Ag1 Al1 Ba1 Pd2 (space group P4/nmm, tetragonal); ML-r2SCAN meta-GGA; imaginary part of the interband dielectric function at 2 eV: 10.5
B4 Fe4 Na1 (space group P4_2/n, tetragonal); ML-r2SCAN meta-GGA; luminous transmittance T_lum for a 10 nm thin film: 26.1 %
Ga1 In32 O72 Sc15 (space group P3, trigonal); ML-r2SCAN meta-GGA; cohesive energy: 5.28 eV per atom
Al9 Ge4 Mg1 Ni9 Zn1 (space group R3m, rhombohedral); ML-r2SCAN meta-GGA; reflectance at the dip: 38.1 %
Au1 Br1 Ca2 O2 (space group R3m, rhombohedral); ML-r2SCAN with spin–orbit coupling; spin-splitting parameter α of the valence band: 0.1696 eV Å
Ag1 Cr1 O8 V2 (space group P-1, triclinic), T/K = 300; ML-r2SCAN+U; lattice thermal conductivity: 2.60 W/(m·K)
As1 Cs5 Np6 O27 Ru2 (space group C2/m, monoclinic); ML-r2SCAN shifted to the HSE06 gap; refractive index extrapolated to infinite wavelength: 2.27
B3 Cs1 O5 (space group P2_12_12_1, orthorhombic); ML-r2SCAN shifted to the HSE06 gap; refractive index extrapolated to infinite wavelength: 1.558